1. SrNb2O6 (P21/c), interstitial H: ML-HSE06 (remark: further charges may be stable) transition level above valence band (+1/0) 4.17 eV
2. Sm2Ti2O5S2 (No. 139), Tm_Sm center: ML-HSE06 (remark: further charges may be stable; 4f levels left out) transition level above valence band (+1/0) 0.01 eV